Surrogate-model predictions

With ML-HSE06, we obtain for Ag occupying one Hf site paired with a single Ag atom replacing Hf at nearest-neighbour distance in monoclinic HfO2 an energy released by the reaction Ag_Hf(-1) + Ag_Hf(-1) → Ag_Hf–Ag_Hf(-2) of 0.8 eV.
With ML-predicted HSE06, we obtain for C on B's site next to Li on B's site in cubic BN an association energy for C_B(+1) + Li_B(-2) → C_B–Li_B(-1) of 1.88 eV.
With ML-estimated HSE06, we obtain for a complex of aluminum in place of one silicon atom and fluorine replacing a carbon atom in 4H-SiC a complex binding energy for total charge 0 of 1.39 eV.
With ML-HSE06, we obtain for the Ba_Ga-C_Ga pair in α-GaN a binding energy of the neutral pair of 3.8 eV.
With ML-predicted HSE06, we obtain for S on the O sublattice as a nearest neighbour of substitutional Sc on the Al site in θ-Al2O3 a binding energy (positive if they attract) (between neutral defects) of -0.01 eV.
With ML-estimated HSE06, we obtain for the Fe interstitial neighboring the vanadium interstitial in diamond cubic Si a binding energy (Fermi energy at the valence band edge, positive means attraction) of -0.19 eV.
Calculations on an extra Na atom between lattice sites adjacent to an extra Na atom between lattice sites in germanium with ML-estimated HSE06 yield a fixed-charge binding energy for Na_i(+1) + Na_i(+1) → Na_i–Na_i(+2) of -0.23 eV.
Calculations on Cl replacing an O atom next to a Li atom at an interstitial site in wurtzite ZnO (P63mc) with surrogate HSE06 yield a reaction energy gain for Cl_O(+1) + Li_i(+1) → Cl_O–Li_i(+2) of -0.43 eV.
Calculations on a vacant zirconium site beside magnesium at a zirconium site in monoclinic ZrO2 with ML-estimated HSE06 yield a binding energy of the pair in charge state -4 of 0.16 eV.
Calculations on Cl on O's site next to Ga on Ti's site in tetragonal SrTiO3 with ML-predicted HSE06 yield a pair binding energy (Cl_O(+1) + Ga_Ti(-1) → Cl_O–Ga_Ti(0)) of 0.3 eV.
Calculations on Be on Ga's site next to Na on In's site in In0.5Ga0.5As, with In and Ga in alternate (001) planes (the real alloy is mostly random) with ML-HSE06 yield a binding energy for Be_Ga(-1) + Na_In(0) → Be_Ga–Na_In(-1) of 0.16 eV.